Estimated by a model fitted to DFT

a film of cubic V(100) on orthorhombic PdGe(011) was studied in ML-r2SCAN+rVV10, where its separation work equals 3.08 J m⁻².
a film of cubic LuIr₂(100) on tetragonal SrNb₄O₆(001) was studied in ML-r2SCAN+rVV10, where its separation work equals 1.96 J m⁻².
Within ML-r2SCAN+rVV10, R-3m Y2C(0001) on Cmcm CaSO4(100) (remark: this method failed a lab check: work of separation) is found to have a separation work of 0.83 J m⁻².
Within ML-r2SCAN+rVV10, a film of cubic TiC(100) on tetragonal ZnAl₂Te₄(100) (remark: this method failed a lab check: work of separation) is found to have a separation work of 0.3 J m⁻².
Within ML-r2SCAN+rVV10, a film of tetragonal La₂BiO₂(103) on hexagonal Hf(0001) is found to have a separation work of 2.26 J m⁻².
Within ML-r2SCAN+rVV10, a film of tetragonal BaWO₄(001) on cubic ScF₃(100) is found to have a separation work of 1.19 J m⁻².
a film of cubic ZrO₂(111) on rhombohedral InSe(0001) was studied in ML-r2SCAN+rVV10, where its separation work equals 0.26 J m⁻².
a film of TaN(101̄1) [P6̄m2] on rhombohedral Sr₂NI(0001) was studied in ML-r2SCAN+rVV10 (remark: this method failed a lab check: work of separation), where its separation work equals 0.5 J m⁻².
a film of hexagonal C(0001) on tetragonal NbIr(100) was studied in ML-r2SCAN+rVV10, where its separation work equals 1.74 J m⁻².
a film of cubic Al(100) on W(111) [Im3̄m] was studied in ML-r2SCAN+rVV10, where its separation work equals 4.42 J m⁻².
a film of cubic Li₂Te(111) on orthorhombic GeSe(100) was studied in ML-r2SCAN+rVV10, where its separation work equals 0.38 J m⁻².
Within ML-r2SCAN+rVV10, a film of cubic Rh(100) on orthorhombic AgCuS(001) (remark: this method failed a lab check: work of separation) is found to have a separation work of 3.01 J m⁻².
Within ML-r2SCAN+rVV10, a film of cubic HoS(100) on trigonal Er₂O₂Se(011̄1) (remark: this method failed a lab check: work of separation) is found to have a separation work of 1.38 J m⁻².
La(001) on Ta2O5(100) (B-type pentoxide structure) was studied in ML-r2SCAN+rVV10 (remark: this method failed a lab check: a work of adhesion's change between two substrates), where its ideal work of separation (W_sep) equals 1.89 J m⁻².
a film of tetragonal Pb₂ZrTiO₆(110) [perovskite (100)] on cubic ZnFe₂O₄(100) was studied in ML-r2SCAN+rVV10, where its separation work equals 2.13 J m⁻².
Within ML-r2SCAN+rVV10, Fm-3m TaN(100) on P-3m1 MgO2H2(0001) (remark: this method failed a lab check: work of separation) is found to have a separation work of 0.51 J m⁻².
a film of tetragonal BaO₂(001) on cubic MgIn₂S₄(100) was studied in ML-r2SCAN+rVV10, where its separation work equals 0.4 J m⁻².
a film of orthorhombic CuSe₂(001) on hexagonal Os(101̄1) was studied in ML-r2SCAN+rVV10, where its separation work equals 3.38 J m⁻².
Within ML-r2SCAN+rVV10, La(001) on NiSi(210) (MnP structure) (remark: this method has passed no lab check, and failed one on pairs that react) is found to have an ideal work of separation (W_sep) of 3.17 J m⁻².
Within ML-r2SCAN+rVV10, Cu(111) on LaAlO3(10−14) (rhombohedral perovskite structure) (remark: this method failed a lab check: a work of adhesion's change between two substrates) is found to have an ideal work of separation (W_sep) of 1.06 J m⁻².
Within ML-r2SCAN+rVV10, a film of cubic SrTe(100) on orthorhombic Si₂CN₄(100) is found to have a separation work of 0.72 J m⁻².
I-42d CuGaS2(110) on Pbca HfO2(010) was studied in ML-r2SCAN+rVV10, where its separation work equals 1.31 J m⁻².
Within ML-r2SCAN+rVV10, a film of cubic NdCd(110) on tetragonal Ba₂Nb₅O₉(001) is found to have a separation work of 1.64 J m⁻².
Within ML-r2SCAN+rVV10, a film of rhombohedral BaTiO₃(112̄0) on cubic NaCl(100) is found to have a separation work of 0.51 J m⁻².
Within ML-r2SCAN+rVV10, a film of tetragonal TiSb₂(101) on trigonal TiTe₂(0001) is found to have a separation work of 0.59 J m⁻².
Within ML-r2SCAN+rVV10, a film of cubic Ti₃AlC(111) on hexagonal Zr₃Al₃C₅(0001) is found to have a separation work of 3.04 J m⁻².
a film of cubic PdSb₂(111) on tetragonal OsAl₂(101) was studied in ML-r2SCAN+rVV10 (remark: this method failed a lab check: work of separation), where its separation work equals 2.83 J m⁻².
a film of cubic V₃Sn(110) on trigonal GeO₂(101̄1) was studied in ML-r2SCAN+rVV10 (remark: this method failed a lab check: work of separation), where its separation work equals 3.75 J m⁻².
a film of hexagonal SrPd₅(101̄0) on cubic LaP(100) was studied in ML-r2SCAN+rVV10 (remark: this method failed a lab check: work of separation), where its separation work equals 2.45 J m⁻².
Within ML-r2SCAN+rVV10, a film of cubic Nb(100) on tetragonal MnPt(101) is found to have a separation work of 3.75 J m⁻².
Pm-3n W(110) on Ibam V6Si5(010) was studied in ML-r2SCAN+rVV10, where its separation work equals 5.8 J m⁻².
Within ML-r2SCAN+rVV10, a film of cubic DyH₂(111) on hexagonal ZnS(0001)A (remark: this method failed a lab check: work of separation) is found to have a separation work of 1.19 J m⁻².